Estimates, from a fitted model

Table. ML-estimated bandgap [electronvolts].
Mg2ZnHg2Te5 1.32
GaPSe4 2.36
Rb3P (rubidium phosphide) 0.87
Ba2SnTe2S2 1.45
Fe0.03Mn0.97GeN2 2.56
Ba2CdSb0.3P1.7 1.16
MoN2 (molybdenum dinitride) (R-3m) 1.43
Nb0.6Ta1.4O5 3.66